ML estimates for known or invented materials (not simulated directly).

Compound & Symmetry & System & Method & Remark & Result \\
\hline
C14H14CuN2O6 & P-1 & neutral Cu vacancy, Cu-rich & ML-r2SCAN+rVV10 & - & formation energy 2.72 eV \\
Pd$_{2}$Co$_{3}$ & I4/mmm & - & ML-r2SCAN meta-GGA & - & bulk modulus 194 GPa \\
PbSn$_{x}$Ti$_{1-x}$O$_{3}$ (x = 0.25)–KNbO$_{3}$ heterointerface, (001) orientation, at the in-plane lattice constant of KTa$_{0.5}$Nb$_{0.5}$O$_{3}$ & - & - & an ML model of a dielectric-dependent hybrid with spin–orbit coupling & this method failed a lab check & electron barrier from the first layer into the second -0.42 eV \\
V$_{15}$NiGe$_{8}$O$_{56}$ & R3 & - & ML-r2SCAN meta-GGA & - & shear modulus 42.3 GPa \\